# Learned estimates of DFT results for possibly hypothetical materials

[ML-r2SCAN+rVV10 with HSE06 band edges] HgMg₂S₃ in Cc, Hg_Mg, in the growth that favours it most (remark: further charges may be stable): defect formation energy at the valence band maximum (q = +2) = -0.15 eV
[ML-r2SCAN+U] CaMg₇Mn₁₆O₃₂ in I-42m: highest magnetic moment on any atom = 3.64 μB